Neural-network predictions for materials that may not exist (not calculations):

[ML-r2SCAN meta-GGA] Sc3PTe3 (No. 214): shear modulus of elasticity = 34.6 GPa
[ML-r2SCAN+rVV10] Ag2WSe4 (2L) (remark: this method failed a lab check): W_sep = 0.275 J/m2
[ML-r2SCAN+rVV10] Mg0.3Ag0.06Sb0.31S0.33 glass (remark: a learned potential made the glass): mass density (ρ) = 4.38 g/cm³
[ML-r2SCAN+rVV10] AgGaBrF3 (No. 1): hole effective mass = 4.5 m₀
[ML-HSE06 + spin-orbit coupling] In0.6875Ga0.3125As/InP0.5Sb0.5 on InAs(001) (remark: this method failed a lab check): band offset VBM(In0.6875Ga0.3125As) − VBM(InP0.5Sb0.5) = -0.20 eV
[ML-r2SCAN meta-GGA] Cu2HgSiSe2S2 (No. 42): electronic dielectric constant = 9.4
[ML-r2SCAN meta-GGA] Ba2PbAsO6 (No. 148), (10-14) facet: E_surf = 0.53 J/m2
[ML-HSE06 hybrid DFT] Al4Rh2Se9 (No. 12): estimated electronic band gap = 1.41 eV
[ML-r2SCAN+rVV10] AcAl2Te3Pd2 (No. 160): estimated electronic band gap = 0.00 eV
[ML-r2SCAN meta-GGA] NaTbP4O12 (No. 14), pair of O_Na and Na_O antisite defects, charge: 0: energy cost of swapping two nearby atoms = 4.43 eV
[ML-r2SCAN+rVV10 with HSE06 band edges] MgHgCd2S4 (No. 121), substitutional N impurity at the S site (N_S), at the defect's most favorable μ limit (remark: further charges may be stable): formation energy for EF in the middle of the band gap = 3.92 eV
[ML-r2SCAN meta-GGA] Zn0.56Si0.3In0.14O1.37 glass (remark: a learned potential made the glass): zero-frequency dielectric constant = 10.1